monolayer SnSe on NbSe2 was studied in ML-r²SCAN+rVV10, where its unrelaxed work of separation equals 0.44 J/m². Within ML-r²SCAN, NaNiAg3(CN)6 (P312) is found to have a shear modulus of 9.0 GPa. Within ML-HSE06, monoclinic calcium copper selenite (110) (C2/c) (from the bulk band edges) is found to have an ionization energy of 7.47 eV. an Al(111) (Fm-3m)/MgSc2S4(110) (Fd-3m) stack was studied in ML-r²SCAN+rVV10 with HSE06 band edges (remark: this method failed a lab check), where its electron barrier equals 0.28 eV. B on Al's site in AlBO3 (P6322) (in the growth that favours it most) was studied in ML-r²SCAN with HSE06 band edges (remark: further charges may be stable), where its formation energy with Fermi level in mid gap equals 3.07 eV. Within ML-r²SCAN, monoclinic CuZn2InSe4 (010) (Cm) is found to have a surface energy of 0.39 J/m2. orthorhombic yttrium titanium tantalate (P2_12_12_1) was studied in ML-HSE06, where its static permittivity equals 32.5. tetragonal Rh3Si (312) (I4/mcm) was studied in ML-r²SCAN, where its work function equals 4.79 eV. monoclinic Ti3V2O9 (C2/c) was studied in ML-r²SCAN+U, where its shear modulus equals 108 GPa. the Ce/Zn0.75Mg0.25S0.1875Se0.8125 heterojunction, strained to Ge (110) was studied in ML-HSE06 + SOC (remark: this method failed a lab check), where its electron barrier from the first layer into the second equals -0.03 eV. Within ML-r²SCAN+rVV10 with HSE06 band edges, SiO2(10-10) (P3_221) on a Li3TaO4(001) (C2/c) substrate is found to have a valence offset (film less substrate) of -0.93 eV. the Ga0.4375In0.5625As/Ga0.5In0.5P heterojunction, strained to GaAs (001) was studied in ML-HSE06 + SOC (remark: this method failed a lab check), where its hole barrier from the first layer into the second equals 0.67 eV. Within ML-r²SCAN, orthorhombic Zn3Pb2S7 (Cmc2_1) is found to have a mean electron mass of 0.41 m_e. Within ML-r²SCAN, hexagonal DyPdZn (11-21) (P-62m) is found to have a work function of 3.60 eV. Within ML-r²SCAN, the amorphous ZrO2–PdLu interface (remark: a learned potential made the glass; this method failed a lab check) is found to have an effective work function of 3.62 eV. Within ML-r²SCAN, a ZrMo2/GaN(000-1) Schottky contact is found to have an interface energy of -0.74 J/m². The point defect V(Mg)⁰ in orthorhombic Mg2Cu6Si3 (Ibam) (at the Mg-rich extreme) was studied in ML-r²SCAN, where its defect formation energy equals 1.52 eV. Within ML-HSE06, S vacancy in Cu3As4S3Cl3 (Pnma) (remark: further charges may be stable) is found to have a transition level above valence band (0/-1) of 1.79 eV. Within ML-HSE06 + SOC, the Hg0.5625Mg0.4375S0.75Te0.25/In0.5Al0.5As0.625Sb0.375 heterojunction, strained to GaAs (110) (remark: this method failed a lab check) is found to have an electron barrier from the first layer into the second of 0.58 eV. Within ML-r²SCAN+U and HSE06, rhombohedral BaV(BO3)2 (R-3) is found to have an electronic permittivity of 3.74. a Mo3Os/GaN(10-10) Schottky contact was studied in ML-r²SCAN, where its interface energy equals 2.14 J/m². Cl on F's site in CsAu2F7 (C2/c) was studied in ML-r²SCAN with HSE06 band edges (remark: further charges may be stable), where its transition level above valence band (+1/0) equals 0.82 eV. The point defect Co(Cu) in rhombohedral Li4CuI5 (R3m) was studied in ML-r²SCAN+rVV10 with HSE06 band edges (remark: further charges may be stable), where its transition level above valence band (+1/0) equals 1.40 eV. Within ML-r²SCAN, Hf20.7Ti9.1Mg5.3O64.9 glass (remark: a learned potential made the glass) is found to have a static dielectric constant of 20.4. tetragonal RhInAl2 (110) (P4_2/mnm) was studied in ML-r²SCAN, where its surface energy equals 1.08 J/m2. Within ML-r²SCAN, a LaTe/CdS(10-10) Schottky contact is found to have an interface energy of -1.03 J/m². Within ML-RPBE, the (0001) surface of CrAu3Sn4 (P3m1) is found to have an adsorption energy of N by RPBE of 1.30 eV. Within ML-r²SCAN, Zr3Nb2Sn9Bi2O34 (P1) is found to have a mean linear thermal expansion at 300 K of 4.5 ppm/K. LiYF4(101) (scheelite type) covered by Zn(0001) was studied in ML-r²SCAN+rVV10 with HSE06 band edges, where its electron barrier equals 3.87 eV. Within ML-r²SCAN, orthorhombic Sc2AgSe (Cmcm) is found to have a shear modulus of 35.5 GPa. Within ML-r²SCAN+rVV10, tetragonal Li2OsBr6 (I4/mmm) is found to have a hole mass of 2.11 m_e. a film of GdVO4(100) (I4_1/amd) on BaAgSb(0001) (P6_3/mmc) was studied in ML-r²SCAN+rVV10 (remark: this method failed a lab check), where its work of separation equals 0.70 J/m².